These notes report only estimates from a machine-learned model of what the named methods would give, not calculations or measurements. Some random noise has been added.

For the dopant-decorated vacancy SiBe2V in diamond-cubic Ge (Fd-3m) (remark: all defects neutral), the estimated HSE06 total vacancy-dopant binding energy is 1.52 eV.
For the interfacial work of separation of the Sn(100)/TaC(001) (rock salt structure) interface with 1.0e15 atoms/cm² of S (remark: this method has passed no lab check, and failed one on pairs that react), estimated r2SCAN+rVV10 yields 0.8 J/m2.
Entry for the NiAl(110)/HfO2(111) (baddeleyite structure) interface with 3/4 ML of B (remark: this method failed a lab check: a work of adhesion's change between two substrates): estimated r2SCAN+rVV10 relaxed separation work (lower of the values for leaving the impurity on the film or on the substrate) = 1.3 J/m2.
The estimated HSE06 number for the binding energy of the complex (energy cost of separating the pair) for neutral pair from neutral constituents of the (Al$_\text{i}$–Si$_\text{Se}$) defect complex in 2H-WSe$_{2}$ is 2.1 eV.
This section concerns Mg on Ga's site next to Ru on Ga's site in zinc-blende GaAs (F-43m), whose pairing energy (neutral pair from neutral constituents, isolated defects minus complex) in estimated HSE06 is about 0.1 eV.
The predicted dopant segregation energy (positive if the dopant prefers the semiconductor interior to every interface site) for the Cr interstitial sitting between the Hf2Ni film and the Si(001) surface (remark: an idealized interface), using estimated r²SCAN, is -3.10 eV.
For an extra Fe atom between lattice sites where a-TiO2 meets Ge(001) (remark: an idealized interface; a learned potential made the glass), the best-site segregation energy at the estimated r²SCAN level of theory is about -0.6 eV.
Entry for the Pd(001)/HfO2(210) (polar orthorhombic hafnia structure) interface with 7.9 atoms of B per square nanometre (remark: not checked against measurements): estimated r²SCAN relaxed film-substrate work of separation = 1.06 J/m2.
This section concerns Ru on Si's site next to Sn on Si's site in diamond cubic Si (Fd-3m), whose binding energy (positive if they attract) (between neutral defects) in estimated HSE06 is about -0.17 eV.
In estimated r²SCAN, the work of adhesion (energy per area to part the interface into relaxed surfaces, leaving the impurity where the energy is lower) associated with Cu(111) on In2O3(0001) (corundum structure) with C at 0.15 monolayer coverage trapped beneath the film (remark: not checked against measurements) is about 1.4 J/m2.
Property: work of separation (relaxed, with the impurity staying on whichever surface gives the lower energy); system: Sr(111) on Ta-ended Ta2N(10-11) (ε-Fe2N structure) with 9.4 atoms/nm² of Ti trapped beneath the film (remark: this method has passed no lab check, and failed one on pairs that react); estimated r2SCAN+rVV10 value: 1.4 J/m2.
Density functional theory with estimated r²SCAN puts the energy of segregation (dopant at the optimal interface site minus dopant in the semiconductor) for HfGa2 (relaxed from COD 1522868) on Ge(001) with a substitutional As atom at the interface (remark: an idealized interface) at -1.2 eV.
Density functional theory with estimated r²SCAN puts the bulk-to-interface transfer energy (dopant energy at the best interface site minus that in the semiconductor) for Ge occupying one Si site at the boundary between Si(001) and a film of Rh3Se8 (remark: an idealized interface) at -0.05 eV.
Density functional theory with estimated HSE06 puts the binding energy Eb (energy cost of separating the pair) for neutral defects for the complex formed by Ga incorporated on the Si sublattice and Cl at an interstitial site in zincblende CSi at 1.87 eV.
When the dopant-decorated vacancy CTe2V in silicon (Si) (remark: all defects neutral) is treated with estimated HSE06, the total cluster binding energy is 7.10 eV.
